GaN/Cd$_x$Zn$_{1-x}$O (x = 0.25) heterojunction, coherently strained to (10$\bar{1}$0)-oriented Al$_{0.1875}$Ga$_{0.8125}$N by ML-HSE06 + SOC (remark: this method failed a lab check) → CBO (Cd$_{0.25}$Zn$_{0.75}$O relative to GaN) -0.88 eV
SiMgTaAlO$_x$N$_y$ glass (Si:Mg:Ta:Al = 35:26:26:13, O:N = 60:40) by ML-HSE06 hybrid DFT (remark: a learned potential made the glass) → predicted electronic gap counting tail states 3.64 eV
AlNbZr$_2$ in No. 123 by ML-r2SCAN meta-GGA → E$_f$ -0.24 eV/atom
YIn on ZnO(000-1) by ML-r²SCAN with HSE06 band edges (remark: this method failed a lab check) → electron barrier height -0.12 eV
a-LaPS$_4$ gate dielectric on ML WS$_2$ by ML-r²SCAN with hybrid band edges (remark: a learned potential made the glass; this method failed a lab check) → ΔE$_c$ (LaPS$_4$ relative to WS$_2$) 1.51 eV
Mo$_2$Ca$_2$C$_3$ in No. 12, (31$\bar{1}$) face by ML-r2SCAN meta-GGA → surface formation energy 1.20 J/m^2
Mn$_2$LaKO$_6$ in No. 107 by ML-r²SCAN+U and HSE06 → static dielectric constant 39.4
In$_{0.625}$Ga$_{0.375}$As$_{0.5625}$P$_{0.4375}$/Al$_x$Ga$_{1-x}$Sb (x = 0.125) heterojunction, coherently strained to (001)-oriented GaSb by ML-HSE06 + SOC (remark: this method failed a lab check) → VBO (In$_{0.625}$Ga$_{0.375}$As$_{0.5625}$P$_{0.4375}$ relative to Al$_{0.125}$Ga$_{0.875}$Sb) -0.46 eV
β-In0.5Ga1.5O3/β-Al0.5Ga1.5O3 on β-AlGaO3(−201) by an ML model of a dielectric-dependent hybrid + SOC (remark: this method failed a lab check) → CBO (β-Al$_{0.5}$Ga$_{1.5}$O$_3$ relative to β-In$_{0.5}$Ga$_{1.5}$O$_3$) 0.65 eV
Be$_2$V$_4$C$_5$ in No. 166 by ML-r2SCAN meta-GGA → E$_f$ -0.41 eV/atom
K2Ag10SbOsSe7 in P-1 by ML-HSE06 hybrid DFT → predicted E$_g$ 0.30 eV
amorphous W42Ni30Ta28 by ML-r2SCAN meta-GGA (remark: a learned potential made the glass) → material density 15.91 g/cm^3